Rough figures, taken from calculations and perturbed at random.

Based on approximate DFT-HSE06, the binding energy Eb (energy released on pairing) for neutral pair from neutral constituents for Sr on Hf's site next to Y on Hf's site in monoclinic HfO2 (P21/c) (remark: the host may rearrange around Sr_Hf–Y_Hf(0); the host may rearrange around Sr_Hf(0)) is estimated at about 0.95 eV.
For Zn migration by the vacancy mechanism in Ni (Fm-3m, fcc, on Ni's site, paired with a vacancy of Ni), the E_mig for 3D diffusion at the approximate DFT-r2SCAN level of theory is 1.23 eV.
What does approximate r²SCAN+rVV10 with HSE06 band edges give for the conduction-band edge of Mg(OH)2 above that of MoTe2 of a bilayer with magnesium hydroxide on top of molybdenum ditelluride? about 2.6 eV.
Question: For monolayer PbI2 on Mg(0001), what is the Wad (unrelaxed) in approximate r²SCAN+rVV10? Answer: 0.1 J m⁻².
In this work, the W_sep (unrelaxed) for a-ZrO2 with an Ir3Si metal gate (remark: a learned potential made the glass) at the approximate DFT-r2SCAN level is 1.9 J m⁻².
Note on Rh2Ge/beryllium telluride (001) (remark: this method failed a lab check: a barrier's change between two contacts on one III–V crystal; this method failed a lab check: a barrier's change between two nitrides or other such compounds on Si or Ge): electron injection barrier with approximate r²SCAN with HSE06 band edges is 2.15 eV.
Applied to the Si–vacancy pair moving on the Al sublattice in wurtzite AlN (-2 charge state), approximate DFT-r2SCAN gives the migration energy in the (0 0 1) plane as 3.23 eV.
For Co(0001) on NaCl(001) (rock salt structure) (remark: this method failed a lab check: a work of adhesion's change between two substrates), the work of separation (WoS) expected from approximate r²SCAN+rVV10 is 0.05 J m⁻².
The value we adopt for the approximate DFT-r2SCAN E_bind of the vacancy-impurity complex (attractive if > 0) of the Re–vacancy pair moving on the Ta sublattice in bcc Ta is about 0.18 eV.
In the case of the tetragonal molybdenum disilicide (110)/tetragonal barium peroxide (001) interface (remark: this method failed a lab check: work of separation), the work of interfacial separation from approximate r²SCAN+rVV10 is 1.25 J m⁻².
Checked the approximate DFT-r2SCAN lowest total energy found for defects 5.44 Å apart minus that of the nearest pair in the -1 charge state for I_Te-Va_Cd in sphalerite-type CdTe and got 0.43 eV.
If approximate DFT-HSE06 is used for Hf_La-Y_La in hexagonal La2O3 (P-3m1) (remark: a level of Hf_La(0) may be missing), the resulting binding energy Eb (energy released on pairing) for neutral pair from neutral constituents is 0.3 eV.
As for N_Ge or N_Si at the Si0.5Ge0.5/Si(111) interface (1.95 × 10¹⁴ atoms per square centimeter) (remark: another sort of site lies lower; the alloy is an ordered stand-in), the energy of an interstitial at the interface relative to the main interface site with approximate DFT-HSE06 comes out at about -0.12 eV.
Checked the approximate DFT-HSE06 segregation energy from bulk In0.5Al0.5As for Ga replacing Al or In at the interface of In0.5Al0.5As grown on InP(001) (1.43 × 10¹⁴ atoms per square centimeter) and got about 0.05 eV.
